Task: estimate the ML-r²SCAN result for the (102) face of orthorhombic Ta2CaO6 (from the bulk band edges).
Answer: ionization potential 6.76 eV

Q: What does ML-r²SCAN give for amorphous In73Sn23Zn4 oxide (remark: a learned potential made the glass)?
A: The static dielectric constant is 15.9.